Estimated by a model fitted to DFT

{"formula": "Im-3m Ta(100) on P-3m1 SiTe2(01-11)", "xc": "surrogate r2SCAN+rVV10", "separation work [J m-2]": 3.7}
{"formula": "Pt3Si (10-1)/LiBr (110) junction", "xc": "surrogate r2SCAN+rVV10", "remark": "this method failed a lab check: work of separation", "separation work [J m-2]": 0.7}